{"formula": "glassy As64Ga9S27", "xc": "ML-DFT-HSE06", "remark": "a learned potential made the glass", "predicted gap without tail states [eV]": 1.83}
{"formula": "BaSc2Ag2Te2S3", "sg": "Immm", "xc": "ML-DFT-r2SCAN", "m_h* [m₀]": 0.36}